# Values estimated by a neural network for possibly hypothetical materials

amorphous Cu59W41 | ML-DFT (r2SCAN) (remark: a learned potential made the glass) | ΔE<sub>f</sub>: 0.37 eV atom⁻¹
orthorhombic Sc<sub>4</sub>Co<sub>3</sub>As<sub>3</sub>O (Pnma), neutral O monovacancy (V<sub>O</sub>), in the oxygen-rich limit | ML-DFT (r2SCAN) | defect formation enthalpy ΔH<sub>f</sub>: 5.88 eV
largely disordered PtAl gate electrode on a-HfSiO<sub>4</sub> | ML-DFT (r2SCAN) (remark: a learned potential made the glass) | ideal work of separation with unrelaxed surfaces: 1.58 J/m^2
Au, isolated In impurity | ML-DFT (r2SCAN) | heat of solution ΔH<sub>sol</sub> from the pure element: -0.61 eV
Y10Mg5Te12Se8 (R-3), (12-32) surface | ML-r2SCAN+rVV10 | surface energy per unit area: 0.61 J/m^2
bilayer TlSiTe3 | ML-r2SCAN+rVV10 (remark: this method failed a lab check) | work of separation W<sub>sep</sub>: 0.307 J/m^2
orthorhombic Al<sub>12</sub>Ni<sub>12</sub>Pt<sub>11</sub>(1 0 0) slab (Cmc2<sub>1</sub>) | ML-DFT (r2SCAN) | work function Φ: 4.83 eV
RuCeB2 (No. 62) | ML-DFT (r2SCAN) | free-carrier plasma frequency: 1.30 eV
monoclinic Na<sub>2</sub>Ga<sub>2</sub>S<sub>3</sub> (C2/m), interstitial H atom (H<sub>i</sub>) | an ML model of the study of a defect (r2SCAN, against HSE06's band edges) (remark: further charges may be stable) | ΔH<sub>f</sub> of the defect at E<sub>F</sub> = E<sub>VBM</sub> + E<sub>g</sub>/2 in its most favorable growth limit: 1.61 eV
orthorhombic InAlSe<sub>3</sub>(1 0 2) slab (Pnma), from the bulk band edges | ML-hybrid DFT (HSE06) | ionization energy: 6.56 eV
Yb3Ge6Sb3Pd4Au3 (P63mc) | ML-DFT (r2SCAN) | bulk modulus B<sub>0</sub>: 90 GPa
tetragonal Ba<sub>3</sub>SiO<sub>5</sub>(112)/monoclinic LaTaO<sub>4</sub>(100) heterostructure | ML-r2SCAN+rVV10 with HSE06 band edges | valence band step from the substrate to the film: 1.63 eV
triclinic Tm<sub>3</sub>V<sub>2</sub>Ni<sub>5</sub>Ir<sub>3</sub> (P-1) | ML-r2SCAN+rVV10 | shear modulus μ: 70 GPa
orthorhombic ScZnCu<sub>3</sub>Ge (Cmmm) | ML-DFT (r2SCAN) | predicted energy band gap: 0.00 eV
tetragonal Zr<sub>2</sub>Fe<sub>5</sub>InB<sub>2</sub> (P4/mbm) | ML-DFT (r2SCAN) | electron-phonon resistivity at 300 K: 69 μΩ·cm
tetragonal SrO<sub>2</sub>(001)/antiperovskite K<sub>3</sub>OI(100) heterostructure | ML-r2SCAN+rVV10 with HSE06 band edges | valence band step from the substrate to the film: -1.25 eV
a-Ga<sub>2</sub>O<sub>3</sub>–Ta<sub>2</sub>O<sub>5</sub> (75 mol% Ga<sub>2</sub>O<sub>3</sub>, 25 mol% Ta<sub>2</sub>O<sub>5</sub>) | ML-DFT (r2SCAN) (remark: a learned potential made the glass) | formation energy E<sub>f</sub>: -2.48 eV atom⁻¹
orthorhombic NiZr<sub>3</sub>S<sub>6</sub> (P222<sub>1</sub>) | ML-hybrid DFT (HSE06) | predicted energy band gap: 0.75 eV
a-Si<sub>0.61</sub>Al<sub>0.33</sub>Ti<sub>0.06</sub>O<sub>0.96</sub>N<sub>0.59</sub> | ML-DFT (r2SCAN) (remark: a learned potential made the glass) | predicted band gap including tail states: 2.22 eV
hexagonal Nb<sub>2</sub>NAs (P6<sub>3</sub>/mmc) | ML-DFT (r2SCAN) | electron-phonon resistivity at 300 K: 33.4 μΩ·cm
a-MgO–Al<sub>2</sub>O<sub>3</sub> (75 mol% MgO, 25 mol% Al<sub>2</sub>O<sub>3</sub>) | ML-r2SCAN+rVV10 (remark: a learned potential made the glass) | mass per unit volume: 3.00 g/cm3
tetragonal Cd<sub>4</sub>Te<sub>3</sub>Se (P-4m2), Pd dopant on a Cd site (Pd<sub>Cd</sub>) | ML-hybrid DFT (HSE06) (remark: further charges may be stable) | trap level E<sub>t</sub> − E<sub>v</sub> (−/0): 0.92 eV
orthorhombic Sm<sub>2</sub>GeBC(1 0 1) slab (Pnma) | ML-DFT (r2SCAN) | work function Φ: 2.74 eV
Al5Pt9Rh6 (Immm), (001) surface | ML-DFT (r2SCAN) | work function Φ: 5.06 eV